Li2TiGeO5 [P4/nmm, no. 129] by ML-DFT (r2SCAN) -> static dielectric constant 14.7